# Output of a DFT surrogate for possibly hypothetical materials (not first-principles results)

the interface of Si0.375Ge0.5625Sn0.0625 with Ga0.8125In0.1875As on a (110) Ge substrate was studied in ML-HSE06 with spin–orbit coupling, where its estimated bandgap of In0.1875Ga0.8125As equals 1.0 eV.
Within ML-HSE06 with spin–orbit coupling, the interface of In0.5625Ga0.4375As0.8125Sb0.1875 with In0.5Al0.5As0.9375Sb0.0625 on a (001) InAs substrate is found to have an estimated bandgap of In0.5Al0.5As0.9375Sb0.0625 of 0.9 eV.
Within ML-HSE06 with spin–orbit coupling, the interface of Al0.3125In0.6875As with Ga0.1875Al0.8125Sb on a (001) InAs0.9375Sb0.0625 substrate is found to have an estimated bandgap of Al0.8125Ga0.1875Sb of 1.4 eV.
Within ML-HSE06 with spin–orbit coupling, In0.5625Al0.4375As/In0.5625Al0.4375As0.4375P0.5625 on InP(001) is found to have an estimated bandgap of In0.5625Al0.4375As0.4375P0.5625 of 1.7 eV.
Within ML-HSE06 with spin–orbit coupling, Sn/Si0.28125Ge0.59375Sn0.125 on Si0.6875Ge0.3125(001) is found to have an estimated bandgap of Si0.28125Ge0.59375Sn0.125 of 0.49 eV.
Within ML-HSE06 with spin–orbit coupling, the interface of Mg0.875Cd0.125S with Al0.25Ga0.75As0.375P0.625 on a (001) AlAs substrate is found to have an estimated bandgap of Al0.25Ga0.75As0.375P0.625 of 1.8 eV.
InAs0.625P0.375/In0.625Al0.125Ga0.25As on InP(001) was studied in ML-HSE06 with spin–orbit coupling, where its estimated bandgap of In0.625Al0.125Ga0.25As equals 0.7 eV.
the interface of In0.3125Al0.375Ga0.3125As with Al0.5625In0.4375As on a (001) ZnSe substrate was studied in ML-HSE06 with spin–orbit coupling, where its estimated bandgap of In0.4375Al0.5625As equals 1.6 eV.
Within ML-HSE06 with spin–orbit coupling, the interface of ZnTe0.875S0.125 with Ga0.75Al0.25P on a (001) GaAs substrate is found to have an estimated bandgap of Al0.25Ga0.75P of 1.8 eV.
Within ML-HSE06 with spin–orbit coupling, the interface of Zn0.6875Hg0.3125S with Ge0.5625Si0.4375 on a (001) InP substrate is found to have an estimated bandgap of Si0.4375Ge0.5625 of 0.45 eV.
the interface of Si0.53125Ge0.40625Sn0.0625 with Ge on a (110) Ge substrate was studied in ML-HSE06 with spin–orbit coupling, where its estimated bandgap of Ge equals 0.7 eV.
In0.4375Al0.5625As0.375P0.625/Sn on AlP(110) was studied in ML-HSE06 with spin–orbit coupling, where its estimated bandgap of Sn equals 0.25 eV.
Within ML-HSE06 with spin–orbit coupling, GaAs0.75Sb0.25/Al0.75Ga0.25As0.75Sb0.25 on Al0.125Ga0.875Sb(001) is found to have an estimated bandgap of Al0.75Ga0.25As0.75Sb0.25 of 1.0 eV.
In0.8125Ga0.1875As/MgSe0.75Te0.25 on InP(001) was studied in ML-HSE06 with spin–orbit coupling, where its estimated bandgap of MgSe0.75Te0.25 equals 2.7 eV.
the interface of In0.5Al0.5As0.875P0.125 with In0.3125Al0.6875As0.5Sb0.5 on a (001) InP substrate was studied in ML-HSE06 with spin–orbit coupling, where its estimated bandgap of In0.3125Al0.6875As0.5Sb0.5 equals 1.4 eV.
Within ML-HSE06 with spin–orbit coupling, InP/Al0.75Ga0.25As0.5625Sb0.4375 on In0.81Al0.19As(001) is found to have an estimated bandgap of Al0.75Ga0.25As0.5625Sb0.4375 of 1.4 eV.
Within ML-HSE06 with spin–orbit coupling, the interface of Sn0.03125Ge0.96875 with Ge0.1875Si0.8125 on a (001) Si0.375Ge0.625 substrate is found to have an estimated bandgap of Si0.8125Ge0.1875 of 0.8 eV.
the interface of Ge0.625Si0.375 with GaAs on a (110) MgS substrate was studied in ML-HSE06 with spin–orbit coupling, where its estimated bandgap of GaAs equals 1.3 eV.
the interface of Ga0.4375In0.5625As with InSb0.1875As0.8125 on a (001) InP substrate was studied in ML-HSE06 with spin–orbit coupling, where its estimated bandgap of InAs0.8125Sb0.1875 equals 0.14 eV.
Within ML-HSE06 with spin–orbit coupling, the interface of In0.3125Ga0.6875As0.1875P0.8125 with Mg0.375Zn0.625Se on a (001) GaAs substrate is found to have an estimated bandgap of Zn0.625Mg0.375Se of 2.6 eV.
Within ML-HSE06 with spin–orbit coupling, the interface of GaAs with Zn0.8125Mg0.1875S0.375Se0.625 on a (001) AlAs0.375P0.625 substrate is found to have an estimated bandgap of Zn0.8125Mg0.1875S0.375Se0.625 of 2.7 eV.
In0.3125Ga0.6875Sb/In0.5Ga0.5As on Al0.1875Ga0.8125Sb(110) was studied in ML-HSE06 with spin–orbit coupling, where its estimated bandgap of In0.5Ga0.5As equals 0.23 eV.
Within ML-HSE06 with spin–orbit coupling, the interface of ZnTe0.75S0.25 with InP0.75As0.25 on a (001) GaSb substrate is found to have an estimated bandgap of InAs0.25P0.75 of 0.8 eV.
GaAs0.1875P0.8125/Al0.1875Ga0.8125P0.5Sb0.5 on GaAs(110) was studied in ML-HSE06 with spin–orbit coupling, where its estimated bandgap of Al0.1875Ga0.8125P0.5Sb0.5 equals 1.1 eV.
the interface of GaSb0.9375As0.0625 with AlSb0.875As0.125 on a (001) AlAs0.875Sb0.125 substrate was studied in ML-HSE06 with spin–orbit coupling, where its estimated bandgap of AlAs0.125Sb0.875 equals 0.9 eV.
Within ML-HSE06 with spin–orbit coupling, Al0.5625Ga0.4375As0.75P0.25/In0.0625Ga0.9375As0.1875P0.8125 on GaP0.8125Sb0.1875(110) is found to have an estimated bandgap of In0.0625Ga0.9375As0.1875P0.8125 of 2.0 eV.
Within ML-HSE06 with spin–orbit coupling, the interface of CdTe with Al0.125In0.875Sb on a (110) CdTe substrate is found to have an estimated bandgap of In0.875Al0.125Sb of 0.23 eV.
Within ML-HSE06 with spin–orbit coupling, the interface of MgS0.4375Se0.4375Te0.125 with In0.625Al0.0625Ga0.3125As on a (001) GaAs substrate is found to have an estimated bandgap of In0.625Al0.0625Ga0.3125As of 0.7 eV.
Within ML-HSE06 with spin–orbit coupling, the interface of ZnTe with CdTe on a (001) CdTe substrate is found to have an estimated bandgap of CdTe of 1.2 eV.
the interface of Al0.9375In0.0625Sb with GaAs on a (001) InP substrate was studied in ML-HSE06 with spin–orbit coupling, where its estimated bandgap of GaAs equals 0.60 eV.
Within ML-HSE06 with spin–orbit coupling, GaAs0.75Sb0.25/In0.5625Ga0.4375As on InP(001) is found to have an estimated bandgap of In0.5625Ga0.4375As of 0.60 eV.
the interface of In0.5625Al0.4375As0.4375P0.5625 with In0.5Al0.4375Ga0.0625P on a (001) InP substrate was studied in ML-HSE06 with spin–orbit coupling, where its estimated bandgap of In0.5Al0.4375Ga0.0625P equals 1.8 eV.